## rubidium sodium protactinium telluride (Rb2NaPaTe4) (No. 10)
ML-r²SCAN+rVV10 results
conduction-band effective mass: 9.3 m_0

## potassium strontium uranium selenide (K2SrUSe4) (No. 10)
ML-r²SCAN+rVV10 results
conduction-band effective mass: 3.9 m_0

## barium zinc oxide (Ba3ZnO4) (No. 167)
ML-HSE06 with spin-orbit coupling where it matters, over all directions results
conduction-band effective mass: 0.91 m_0

## C9H14BrNO (No. 9)
ML-r²SCAN+rVV10 results
conduction-band effective mass: 6.0 m_0